Hydrogen at an interstitial site (H$_{i}$) in SrSnO$_3$ (strontium stannate) in Pnma was studied in ML-DD-RSH-CAM (remark: further charges may be stable), where its ε(+/0) − E$_v$ equals 4.84 eV.